Surrogate-model predictions for possibly hypothetical materials (not first-principles results)

Within ML-r2SCAN+rVV10, glassy Zr$_{0.76}$Al$_{0.24}$O$_{0.75}$N$_{0.75}$ (remark: a learned potential made the glass) is found to have a volumetric mass density of 5.13 g cm⁻³. melt-quenched amorphous La$_{47}$Ca$_{26}$Ta$_{15}$Ti$_{12}$ (at.%) was studied in ML-r²SCAN (remark: a learned potential made the glass), where its volumetric mass density equals 5.50 g cm⁻³. Within ML-r2SCAN+rVV10, amorphous Nb46Ti44Ge10 oxide (remark: a learned potential made the glass) is found to have a volumetric mass density of 4.18 g cm⁻³. Within ML-r2SCAN+rVV10, glassy (In$_2$O$_3$)$_{0.575}$(MgO)$_{0.205}$(SnO$_2$)$_{0.22}$ (remark: a learned potential made the glass) is found to have a volumetric mass density of 6.51 g cm⁻³. glassy (ZrO$_2$)$_{0.684}$(La$_2$O$_3$)$_{0.171}$(Al$_2$O$_3$)$_{0.145}$ was studied in ML-r2SCAN+rVV10 (remark: a learned potential made the glass), where its volumetric mass density equals 5.31 g cm⁻³. Within ML-r2SCAN+rVV10, glassy HfO$_2$-ZrO$_2$ (molar ratio 97:3) (remark: a learned potential made the glass) is found to have a volumetric mass density of 9.43 g cm⁻³. Within ML-r2SCAN+rVV10, glassy (SiO$_2$)$_{0.441}$(SnO$_2$)$_{0.349}$(ZrO$_2$)$_{0.185}$(Ga$_2$O$_3$)$_{0.026}$ (remark: a learned potential made the glass) is found to have a volumetric mass density of 4.32 g cm⁻³. Within ML-r2SCAN+rVV10, glassy La$_{16}$Si$_5$Te$_{79}$ (at.%) (remark: a learned potential made the glass) is found to have a volumetric mass density of 5.54 g cm⁻³. Within ML-r2SCAN+rVV10, glassy Ge$_{10}$Sb$_{24}$Te$_{66}$ (at.%) (remark: a learned potential made the glass) is found to have a volumetric mass density of 5.76 g cm⁻³. glassy (ZrO$_2$)$_{0.47}$(ZnO)$_{0.44}$(SnO$_2$)$_{0.09}$ was studied in ML-r2SCAN+rVV10 (remark: a learned potential made the glass), where its volumetric mass density equals 5.66 g cm⁻³. amorphous Mo60Ge40 oxide was studied in ML-r2SCAN+rVV10 (remark: a learned potential made the glass), where its volumetric mass density equals 4.24 g cm⁻³. glassy As$_{33}$Sb$_{30}$Te$_{37}$ (at.%) was studied in ML-r2SCAN+rVV10 (remark: a learned potential made the glass), where its volumetric mass density equals 5.68 g cm⁻³. Within ML-r2SCAN+rVV10, glassy (In$_2$O$_3$)$_{0.613}$(Lu$_2$O$_3$)$_{0.274}$(ZrO$_2$)$_{0.113}$ (remark: a learned potential made the glass) is found to have a volumetric mass density of 7.53 g cm⁻³. amorphous Sb33Pb13Te54 was studied in ML-r2SCAN+rVV10 (remark: a learned potential made the glass), where its volumetric mass density equals 6.11 g cm⁻³. melt-quenched amorphous Fe$_{86}$Co$_7$P$_7$ (at.%) was studied in ML-r²SCAN (remark: a learned potential made the glass), where its volumetric mass density equals 7.52 g cm⁻³. Within ML-r2SCAN+rVV10, glassy (SnO$_2$)$_{0.54}$(Ga$_2$O$_3$)$_{0.234}$(P$_2$O$_5$)$_{0.226}$ (remark: a learned potential made the glass) is found to have a volumetric mass density of 4.69 g cm⁻³. Within ML-r2SCAN+rVV10, glassy Ga$_{18}$Ge$_6$Se$_{66}$S$_{10}$ (at.%) (remark: a learned potential made the glass) is found to have a volumetric mass density of 4.23 g cm⁻³. Within ML-r2SCAN+rVV10, amorphous Sn58Al26Si12Zr4 oxide (remark: a learned potential made the glass) is found to have a volumetric mass density of 5.34 g cm⁻³. melt-quenched amorphous Ni$_{50}$Bi$_{31}$Hf$_{19}$ (at.%) was studied in ML-r²SCAN (remark: a learned potential made the glass), where its volumetric mass density equals 11.20 g cm⁻³. Within ML-r2SCAN+rVV10, glassy (Y$_2$O$_3$)$_{0.513}$(Al$_2$O$_3$)$_{0.257}$(TeO$_2$)$_{0.23}$ (remark: a learned potential made the glass) is found to have a volumetric mass density of 4.83 g cm⁻³. glassy In$_{15}$Te$_{69}$Se$_{16}$ (at.%) was studied in ML-r2SCAN+rVV10 (remark: a learned potential made the glass), where its volumetric mass density equals 5.67 g cm⁻³. Within ML-r2SCAN+rVV10, amorphous La72Ti28 oxide (remark: a learned potential made the glass) is found to have a volumetric mass density of 5.75 g cm⁻³. glassy Sn$_{18}$Sb$_{25}$Te$_{57}$ (at.%) was studied in ML-r2SCAN+rVV10 (remark: a learned potential made the glass), where its volumetric mass density equals 5.96 g cm⁻³. glassy SiO$_2$–ZrO$_2$–TiO$_2$ (53 mol% SiO$_2$, 24 mol% ZrO$_2$, 23 mol% TiO$_2$) was studied in ML-r2SCAN+rVV10 (remark: a learned potential made the glass), where its volumetric mass density equals 3.24 g cm⁻³. Within ML-r2SCAN+rVV10, glassy (TiO$_2$)$_{0.565}$(HfO$_2$)$_{0.305}$(Ta$_2$O$_5$)$_{0.13}$ (remark: a learned potential made the glass) is found to have a volumetric mass density of 6.49 g cm⁻³. melt-quenched amorphous Co$_{56}$Zr$_{15}$Si$_{29}$ (at.%) was studied in ML-r²SCAN (remark: a learned potential made the glass), where its volumetric mass density equals 7.20 g cm⁻³. glassy (Na$_2$O)$_{0.289}$(ZnO)$_{0.352}$(MgO)$_{0.239}$(Al$_2$O$_3$)$_{0.12}$ was studied in ML-r2SCAN+rVV10 (remark: a learned potential made the glass), where its volumetric mass density equals 3.38 g cm⁻³. Within ML-r2SCAN+rVV10, amorphous Sb47In41Zr12 oxide (remark: a learned potential made the glass) is found to have a volumetric mass density of 6.30 g cm⁻³. melt-quenched amorphous Zr$_{31}$Ti$_{31}$Cu$_{27}$Ta$_{11}$ (at.%) was studied in ML-r²SCAN (remark: a learned potential made the glass), where its volumetric mass density equals 7.48 g cm⁻³. Within ML-r2SCAN+rVV10, amorphous Ti56Zr44 oxide (remark: a learned potential made the glass) is found to have a volumetric mass density of 4.68 g cm⁻³. glassy Ge$_{47}$Te$_{17}$S$_{36}$ (at.%) was studied in ML-r2SCAN+rVV10 (remark: a learned potential made the glass), where its volumetric mass density equals 4.25 g cm⁻³. amorphous Al72Ti28 oxide was studied in ML-r2SCAN+rVV10 (remark: a learned potential made the glass), where its volumetric mass density equals 3.43 g cm⁻³.